These calculated values have been blurred a little, so none is exact

[approximate HSE06 hybrid DFT] monoclinic hafnium oxide, complex of a nitrogen interstitial and tin substituting for hafnium: trap depth Ec − Et (-/3-) = 1.75 eV
[approximate HSE06 hybrid DFT] beta-gallium oxide (C2/m), complex of a gallium vacancy and indium substituting for gallium (remark: In_Ga–v_Ga can rearrange into a lower defect; v_Ga can rearrange into a lower defect): binding energy of the complex (positive = bound) for neutral pair from neutral constituents = 0.23 eV
[approximate HSE06 hybrid DFT] zinc-blende silicon carbide, complex of a carbon vacancy and a carbon vacancy: trap level Et − Ev (+/0) = 1.71 eV
[approximate HSE06 hybrid DFT] beta-silicon nitride, complex of a hydrogen interstitial and a silicon vacancy (remark: the host may rearrange around v_Si–H_i(+1); the host may rearrange around v_Si–H_i(0)): trap level Et − Ev (+/0) = 0.87 eV
[approximate HSE06 hybrid DFT] monoclinic HZO (Pc), complex of yttrium substituting for zirconium and tungsten substituting for hafnium, atomically ordered alloy (remark: some electrons of W_Hf–Y_Zr(-5) may be the host's own; some electrons of W_Hf–Y_Zr(-7) may be the host's own; W_Hf–Y_Zr(-7) may not be converged): trap level Et − Ev (5-/7-) = 5.95 eV